Q: What does ML-HSE06 give for amorphous Si21Sb16Te63 (remark: a learned potential made the glass)?
A: The predicted E_gap (excl. tail states) is 1.62 eV.